A Cl_{i} center in cubic Cs2TlErCl6 (cesium thallium erbium chloride) [No. 225] was studied in ML-r2SCAN+rVV10 with HSE06 band edges (remark: further charges may be stable; 4f levels left out), where its trap level Et − Ev (1+/0) equals 0.94 eV.
orthorhombic intermetallic Ca5Au2Ga2 [No. 64] was studied in ML-r²SCAN, where its plasma frequency ωp equals 2.58 eV.
Within ML-r²SCAN, trigonal Ra3Ir2O9 (radium iridium oxide) [No. 143] is found to have an electron effective mass of 9.8 mₑ.
Within ML-r²SCAN, orthorhombic intermetallic Sr2PtCu [No. 71] is found to have a G of 19.8 GPa.
triclinic CoCrTa2Ba6O14 [No. 1] was studied in ML-r2SCAN+U, where its hole effective mass mh* equals 10.6 mₑ.
The (0001) surface of Hg4S3 [R-3m] was studied in ML-RPBE, where its DFT-RPBE OH adsorption energy equals 1.22 eV.
Within ML-r²SCAN, hexagonal La2Ta3Co4Si7 (lanthanum tantalum cobalt silicide) [No. 187] is found to have a bulk modulus of 161 GPa.
CaCuCrS3 [P21/m] was studied in ML-r²SCAN, where its estimated bandgap equals 0.63 eV.